## SrZn(NH2)2F2 (space group Cmcm)
ML-HSE results
enthalpy of formation: -1.35 eV atom⁻¹

## crystalline Mo/HfSiO4 interface, interfacial oxygen 4.5 nm⁻²
ML-r²SCAN results
remark: a learned potential made the glass; this method failed a lab check
effective work function: 4.54 eV

## KHfScSi2S8 (space group P21)
ML-r2SCAN+rVV10 results
mh*: 2.19 m_0

## Mn (space group Im-3m), dilute Y impurity
ML-r²SCAN results
solution energy E_sol (elemental solute reference): 1.35 eV